Estimates from a network trained on simulations for real and hypothetical materials (not first-principles results)

Ca3IrGe3 (space group C2/m) by ML-r²SCAN => plasma frequency 2.7 eV
tetragonal indium (space group I4/mmm), dilute Mo dopant by ML-r²SCAN => heat of solution from its element 2.1 eV
triclinic PdTaF6 (space group P1) by ML-r²SCAN => hole mass 15 m_e
a-Si–Sb–Se (8 at.% Si, 29 at.% Sb and 63 at.% Se) by ML-HSE (remark: a learned potential made the glass) => estimated gap without tail states 2.1 eV
rhombohedral Cr2(PO4)3 (space group R-3c) by ML-r2SCAN+U => formation energy -2.2 eV/atom
orthorhombic HoIrCu (space group Imma) by ML-r²SCAN => shear modulus 60 GPa
amorphous silicon aluminum oxide (Al/(Si+Al) = 0.16) by ML-HSE (remark: a learned potential made the glass) => estimated gap with tail states 6.2 eV
LaSc3Ge8Pd8 (space group P4/mmm) by ML-r²SCAN => phonon-limited resistivity at 300 K 45 μΩ cm
B2O3(01−11) (trigonal boria type)–Fe(110) interface by ML-r2SCAN+rVV10 with HSE06 band edges => electron barrier 3.3 eV
trigonal Li3DyP2 (space group P-3m1) by ML-r²SCAN => static dielectric constant 26
SnSe2(0001) on top of SrZn2As2(0001) by ML-r2SCAN+rVV10 with HSE06 band edges => valence offset (film less substrate) -1.1 eV
interface of AlP0.5625As0.4375 with In0.125Ga0.875P0.8125Sb0.1875 on a (001) GaAs substrate by ML-HSE06 with spin–orbit coupling (remark: this method failed a lab check) => electron barrier from the first layer into the second 0.5 eV